Machine-learning estimates, not calculations

Formula, Space group, System, Theory, Result
alpha-Al2O3, "R-3c, no. 167", carbon-for-oxygen substitution adjacent to interstitial oxygen, ML-DFT-HSE06, "binding energy E_b (energy released on pairing) for n-type limit, E_F = E_c -0.45 eV"
4H-SiC, -, beryllium-for-silicon substitution adjacent to an indium-for-silicon substitution, ML-DFT-HSE06, binding energy E_b (energy released on pairing) for (Be_{Si}-In_{Si})^-3 formed from Be_{Si}^-2 + In_{Si}^-1 -0.84 eV